# Learned estimates of DFT results for known or invented materials (not simulated directly)

Q: What does ML-r2SCAN meta-GGA give for a (01-18)-oriented rhombohedral RhAl12Zr13N6 surface (space group R-3m, #166)?
A: The WF is 3.63 eV.

Q: What does ML-HSE06 hybrid DFT give for a niobium atom occupying a hafnium lattice site (Nb_Hf) in trigonal Mo2HfO8 (space group P-31c, #163) (remark: further charges may be stable)?
A: The (0/-) defect level above the top of the valence band is 4.23 eV.

Task: estimate the ML-r2SCAN meta-GGA result for tetragonal In2CuTlS4 (space group I-42m, #121).
Answer: high-frequency relative permittivity 8.2

Q: What does ML-DFT (PBEsol) give for a (10-12)-oriented hexagonal Al3RbHf2 surface (space group P63/mmc, #194)?
A: The WF is 2.87 eV.